Estimated by a model fitted to DFT

Calculations on TiAl(101) on a Mg2Si(111) substrate with ML-estimated r2SCAN+rVV10 (remark: this method failed a lab check: work of separation) yield a work of separation of 1.49 J/m².